Machine-learning estimates for known or invented materials

| compound | space group | method | result |
|---|---|---|---|
| Pt4PdCu | I422 | ML-r²SCAN | ρλ product along the least favorable axis 9 ×10⁻¹⁶ Ω m² |
| Bi₂Sc₂Sr₂Sb | I4/mmm | ML-r2SCAN+rVV10 | crystallographic density D_x 5.9 g/cm³ |
| V2Co3Pt | I41/a | ML-r²SCAN | average volume per atom 12 Å^3/atom |
| In2Sn2TeSe8 | Pccm | ML-r2SCAN + SOC | valence-band spin splitting 0.0 meV |
| Al₃Nb₂Y₄C₃ | C2/c | ML-r²SCAN | crystallographic density D_x 4.9 g/cm³ |
| In₂Au₅Ca | Immm | ML-r²SCAN | reflectance at 633 nm 74 % |
| Ga₂Sn₁₅H₁₂OsN₅Cl₁₁ | I4mm | ML-r2SCAN+rVV10 shifted to the HSE06 gap | ideal solar cell efficiency for a 0.5 μm thick absorber with direct absorption only 17 % |
| Co₂Ca₃Si₃ | Immm | ML-r²SCAN | ρλ product along the least favorable axis 85 ×10⁻¹⁶ Ω m² |